Estimates for ideal, clean interfaces

{"formula": "Fd-3m LiGa(110) on I4/m Ti4O5(101)", "xc": "ML-predicted r2SCAN+rVV10", "work of separation [J/m²]": 2.4}
{"formula": "Pm-3m HfRu(100) on P63/mmc Li3As(0001)", "xc": "ML-predicted r2SCAN+rVV10", "remark": "this method failed a lab check: work of separation", "work of separation [J/m²]": 2}
{"formula": "Ir4Si5(001) on top of TbMg(100)", "xc": "ML-predicted r2SCAN+rVV10", "work of separation [J/m²]": 3.6}
{"formula": "rhombohedral Al2O3(0001) on top of trigonal GeO2(10-11)", "xc": "ML-predicted r2SCAN+rVV10", "work of separation [J/m²]": 1.6}
{"formula": "Cmcm ScSi(010) on R-3m Bi(0001)", "xc": "ML-predicted r2SCAN+rVV10", "work of separation [J/m²]": 0.9}
{"formula": "PtTe(0001) on top of NaH(100)", "xc": "ML-predicted r2SCAN+rVV10", "remark": "this method failed a lab check: work of separation", "work of separation [J/m²]": 0.4}
{"formula": "AlAsO4(0001) on top of HfS2(0001)", "xc": "ML-predicted r2SCAN+rVV10", "work of separation [J/m²]": 0.3}
{"formula": "P63/mmc Ti2GaC(0001) on R-3m RbDyO2(0001)", "xc": "ML-predicted r2SCAN+rVV10", "remark": "this method failed a lab check: work of separation", "work of separation [J/m²]": 0.4}